Predictions of a model fitted to DFT for known or invented materials:

With ML-r2SCAN+rVV10, we obtain for C14H13TaO4 in Pc an average electron effective mass of 6 m_0.